| formula | space group | method | static dielectric constant |
|---|---|---|---|
| rhombohedral Y2HoTlSnS6 | R-3m | ML-r2SCAN and r2SCAN+rVV10 | 25.9 |